Output of a DFT surrogate for possibly hypothetical materials:

At the ML-DFT (r2SCAN) level, InHgCuTe₃ [Cm] shows a B0 of 45.3 GPa.
According to ML-DFT (r2SCAN), SnPt₂Ca₃ [Cmmm] has a B0 of 62 GPa.
At the ML-DFT (r2SCAN) level, PtFeV₃Mn [Pm] shows a B0 of 144 GPa.
According to ML-r2SCAN+U, Pd₆NiMg₂Rb₆O₁₈ [P2₁] has a B0 of 62 GPa.
At the ML-r2SCAN+rVV10 level, Ba2BePN [I23] shows a B0 of 48.8 GPa.
At the ML-DFT (r2SCAN) level, Ga₈MnHo₇ [P6₃/mmc] shows a B0 of 75 GPa.
At the ML-r2SCAN+U level, WCrMnO₆ [P4₂nm] shows a B0 of 220 GPa.
According to ML-DFT (r2SCAN), Mg₂ScGa₂Sb₂Pd₄ [R3m] has a B0 of 99 GPa.